Estimated by a model fitted to DFT

Calculations on Ce(001) on a WO$_{2}$(100) (tugarinovite structure) substrate with ML-predicted r2SCAN+rVV10 (remark: this method has passed no lab check, and failed one on pairs that react) yield a work of separation of 2.7 J/m2.
With ML-predicted r2SCAN+rVV10, we obtain for Au(110) grown on PdAs$_{2}$(110) a work of separation of 2.1 J/m2.
With ML-predicted r2SCAN+rVV10, we obtain for Pd$_{13}$Te$_{3}$(100) grown on ScPt$_{3}$(100) a work of separation of 3.5 J/m2.
With ML-predicted r2SCAN+rVV10, we obtain for Li$_{2}$Te(110) grown on AgInS$_{2}$(101) a work of separation of 0.8 J/m2.
With ML-predicted r2SCAN+rVV10, we obtain for LaPt$_{2}$(100) grown on LaMg(110) a work of separation of 2.4 J/m2.
Calculations on R-3m PtTe(0001) on Pnma BaCu2S2(101) with ML-predicted r2SCAN+rVV10 (remark: this method failed a lab check: work of separation) yield a work of separation of 0.6 J/m2.
With ML-predicted r2SCAN+rVV10, we obtain for P4/mmm MnPd(001) on Fm-3m TiN(100) a work of separation of 2.4 J/m2.
With ML-predicted r2SCAN+rVV10, we obtain for Fm-3m Cu(110) on P63/mmc InSe(0001) (remark: this method failed a lab check: work of separation) a work of separation of 0.9 J/m2.
With ML-predicted r2SCAN+rVV10, we obtain for Ba(110) on a Ti$_{2}$N(110) (anti-rutile structure) substrate (remark: this method has passed no lab check, and failed one on pairs that react) a work of separation of 1.7 J/m2.
Calculations on RbDyO$_{2}$(10$\bar{1}$1) grown on KN$_{3}$(112) with ML-predicted r2SCAN+rVV10 yield a work of separation of 0.5 J/m2.
With ML-predicted r2SCAN+rVV10, we obtain for YMg(100) grown on BaSe(100) (remark: this method failed a lab check: work of separation) a work of separation of 0.8 J/m2.
With ML-predicted r2SCAN+rVV10, we obtain for Cu(111) grown on BaBiO$_{3}$(111) (remark: this method failed a lab check: work of separation) a work of separation of 1.8 J/m2.